Formula & Space group & Case & Method & Result \\
\hline
Pt3Ni2Hg2Cd4 (010) & Cmmm, #65 & - & ML-RPBE & RPBE adsorption energy of O 2.44 eV \\
kappa-Hf9Mo4B (10-11) & - & - & ML-r²SCAN & r²SCAN ΔE_ads(H) -1.25 eV \\
Na3Li4CuAgBiSb2 (112) & I-42d, #122 & - & an ML model of the study of adsorption in HSE06 (starting from r²SCAN's structures) & ΔE_O* (HSE06) -0.07 eV \\
HfAs2 & Pnnm & (110) surface & ML-RPBE & RPBE adsorption energy of N 0.12 eV \\
Sc6PdAs2S3 (201) & C2/m, #12 & - & ML-RPBE & RPBE adsorption energy of H -0.42 eV \\
Ru3O8 (102) & Pmma, #51 & - & ML-RPBE & RPBE adsorption energy of H -1.15 eV \\
ordered AlAs0.5P0.5 (01-11) & P3m1, #156 & - & ML-r²SCAN & r²SCAN ΔE_ads(O) -0.10 eV \\
Zn2Ir10AgAu11 (001) & P-4m2, #115 & - & ML-RPBE & RPBE adsorption energy of O 2.66 eV \\
FeSO4 (110) & C2/m, #12 & - & ML-RPBE & ΔE_H2O* (RPBE) -0.67 eV \\
Mn3Ni4Zn (001) & P2/m, #10 & - & an ML model of the study of adsorption in HSE06+D4 (starting from r²SCAN's structures) & adsorption energy ΔE_O calculated with HSE06+D4 -0.33 eV \\
La3CdO (101) & Imma, #74 & - & ML-r²SCAN & r²SCAN ΔE_ads(S) -3.76 eV \\
FeSc3Sr4 (10-13) & P-3m1, #164 & - & an ML model of the study of adsorption in HSE06 (starting from r²SCAN's structures) & ΔE_H* (HSE06) -0.91 eV \\
ordered Si0.75Ge0.25C (20-1) & C2/m, #12 & - & ML-r²SCAN & r²SCAN ΔE_ads(S) -1.40 eV \\
Ca3AgSi3 & Imm2 & (001) surface & ML-BEEF-vdW, on RPBE's structures & BEEF-vdW adsorption energy of CO -0.93 eV \\
Ga7C (10-1) & P2/m, #10 & - & an ML model of the study of adsorption in HSE06 (starting from r²SCAN's structures) & E_ads of CO (HSE06) -0.35 eV \\
Mg6Nb3Ga7Si6Rh4 (101) & P-42m, #111 & - & ML-r²SCAN & r²SCAN ΔE_ads(S) -2.36 eV \\
Sc2Rh5Ir (010) & Pbam, #55 & - & ML-RPBE & ΔE_COOH* (RPBE) -1.43 eV \\
Zr2Ti2Te2In5 (001) & P2/m, #10 & - & ML-RPBE & RPBE adsorption energy of N -0.60 eV \\
TaMnSi & Pnma & (001) surface & ML-RPBE & RPBE adsorption energy of O -1.77 eV \\
Ga3Fe15Co7Ge8 & Pma2 & (010) surface & ML-RPBE & RPBE adsorption energy of H -0.40 eV \\
NbSi2 & I4/mmm & (110) surface & ML-r²SCAN & r²SCAN adsorption energy of CO -1.95 eV \\
Ce3Si4Pb4 (011) & Immm, #71 & - & ML-r²SCAN & r²SCAN ΔE_ads(O) -1.64 eV \\
Zn2GeSiP4 & I-4 & (110) surface & an ML model of the study of adsorption in HSE06+D4 (starting from r²SCAN's structures) & adsorption energy E_ads of CO calculated using HSE06 with the D4 dispersion correction -0.57 eV \\
HfPd2 (116) & I4_1/amd, #141 & - & ML-r²SCAN & r²SCAN ΔE_ads(F) -2.35 eV \\